At the ML-r2SCAN+rVV10 level, amorphous Na51Al49 oxide (remark: a learned potential made the glass) shows a mass density of 2.62 g/cm^3. According to ML-r2SCAN+rVV10, non-crystalline (SiO2)0.643(Li2O)0.17(ZrO2)0.187 (remark: a learned potential made the glass) has a Young's modulus of 75 GPa. According to ML-HSE06, LiRhGe2O6 (space group Cm, no. 8) has an estimated energy gap of 3.74 eV. At the ML-HSE06 level, a nickel-on-oxygen substitution (Ni_O) in AuAsO4 (space group C2/c, no. 15) (remark: further charges may be stable) shows a (−/0) level relative to the valence band maximum of 2.90 eV. According to ML-r2SCAN, SrFe3Cu13NiGe2Au15 (space group P4/nmm, no. 129) has an estimated energy gap of 0.00 eV. According to ML-r2SCAN, Sc3TaO7 (space group P1, no. 1) has a CBM effective mass of 3.0 m₀. At the ML-HSE06 level, the (110) surface of LuSc7Zn8Cr8O32 (space group Imma) (from the bulk band edges) shows an ionization energy of 5.91 eV. At the ML-HSE06 level, Pa2Ti2Sn4O13 (space group P1, no. 1) shows an estimated energy gap of 2.50 eV.